Estimates only: a machine-learned model predicted what each named method would give, and no value below is a calculation or measurement. Some random noise has been added.

If you need the vacancy-dopant cluster binding energy (amount by which the neutral cluster lies below all its isolated neutral parts) for the SnN2V complex in germanium, ML-HSE06 gives 4.2 eV.
For an interface between Bi and Ge(111) containing Sb at a site normally held by Ge (remark: an idealized interface), we find the ML-r2SCAN bulk-to-interface segregation energy to be -0.90 eV.
With ML-HSE06, the overall binding energy for a vacant site bordered by one Be and three Ga in substitutional positions in Ge (remark: all defects neutral) is 2.2 eV.
Within the ML-r2SCAN approximation, the bulk-to-interface segregation energy for one Au atom in an interstitial position at the plane of contact between HfN and Si(001) (remark: an idealized interface) takes the value -1.58 eV.
With ML-HSE06, the pairing energy (isolated neutral defects minus neutral pair, positive if bound) for Mn at a site normally held by Si immediately neighbouring Br substituting for Si in Si (Fd-3m) is 2.50 eV.
ML-HSE06 puts the binding energy (energy released when two neutral defects form a neutral pair) for substitutional N on the O site immediately neighbouring substitutional Bi on the O site in InGaZnO4 at 0.7 eV.
With exchange and correlation described by ML-r2SCAN, the bulk-to-interface segregation energy for Y5Ge3 (Mn5Si3 type) on Si(111) with an interstitial Li atom at the interface (remark: an idealized interface) is -0.21 eV.
Entry for Al3Sc(111) on 4H-type SiC(11-20) with 0.56 ML of C between them (remark: not checked against measurements): ML-r2SCAN interfacial work of separation (both surfaces relaxed, impurity retained by the one that binds it more strongly) = 2.6 J/m2.
For C at a site normally held by Si and an extra Ti atom between lattice sites on neighbouring sites in Si, the pair stabilization energy (energy saved by combining two neutral defects into a neutral complex) at the ML-HSE06 level of theory is -0.03 eV.
[ML-r2SCAN] The segregation energy per atom (most stable interface position minus a position inside the semiconductor) for a single Ti interstitial at an interface site in the Hf5Ge3/Si(110) stack (remark: an idealized interface) is -2.4 eV.
The neutral binding energy (referenced to the two isolated neutral defects, positive if pairing is favoured) for one O atom adsorbed on the sheet in the first coordination shell of the Fe adatom in monolayer MoS2, according to ML-HSE06, is 2.8 eV.
If ML-HSE06 is used for vanadium on the Al sublattice paired with substitutional Si on the Al site at nearest-neighbour distance in α-Al2O3, the resulting neutral-pair binding energy is 0.7 eV.
Note that the ML-HSE06 pair stabilization energy (energy saved by combining two neutral defects into a neutral complex) for Li on the Zr sublattice and interstitial Co on neighbouring sites in monoclinic ZrO2 is about 6.0 eV.
We consider the 1NN complex of Nb on the Sr sublattice with the C interstitial in tetragonal SrTiO3, for which the ML-HSE06 neutral binding energy (referenced to the two isolated neutral defects, positive if pairing is favoured) is about 4.5 eV.
The ML-HSE06 data give the interstitial detachment energy (cost of moving the added interstitial far from the cluster, all species neutral) for the Fe_i defect held at the vacancy-dopant cluster Be3V in germanium as 2.0 eV.
Note that the ML-r2SCAN segregation energy per dopant atom for the Ga_Si substitutional defect at the YGe/Si(111) interface (remark: an idealized interface) is -1.20 eV.
